Q: What does ML-r2SCAN give for GdNi$_{8}$Zn$_{4}$ (I4/mmm)?
A: The colour CIELAB (L*) is 82.

Task: estimate the ML-r2SCAN result for PdFeCo$_{6}$ (P4/mmm).
Answer: colour CIELAB (L*) 84

Task: estimate the ML-r2SCAN result for La$_{2}$YAs$_{36}$Pt$_{12}$ (P4mm).
Answer: colour CIELAB (L*) 76

Q: What does ML-r2SCAN give for La$_{3}$Cu$_{2}$AuSn$_{3}$ (P-62m)?
A: The colour CIELAB (L*) is 78.

Q: What does ML-r²SCAN+U give for Si18Ni8Ag5F8 (C2221)?
A: The colour CIELAB (L*) is 73.

Task: estimate the ML-r2SCAN result for Sn$_{6}$Ge (P-1).
Answer: colour CIELAB (L*) 79

Task: estimate the ML-r2SCAN result for HfMoNiB2 (Imm2).
Answer: colour CIELAB (L*) 78

Q: What does ML-r2SCAN give for La$_{2}$Pd$_{3}$ZnGe$_{4}$ (P-4m2)?
A: The colour CIELAB (L*) is 75.

Task: estimate the ML-r2SCAN result for Ni$_{9}$Al$_{2}$As (P4/mmm).
Answer: colour CIELAB (L*) 85

Task: estimate the ML-r2SCAN result for Zr$_{2}$TiRu (P4/mmm).
Answer: colour CIELAB (L*) 78

Task: estimate the ML-r2SCAN result for HfFeSi$_{2}$Ag$_{2}$ (P-6m2).
Answer: colour CIELAB (L*) 76

Task: estimate the ML-r2SCAN result for Ti2PdIn (P4/mmm).
Answer: colour CIELAB (L*) 75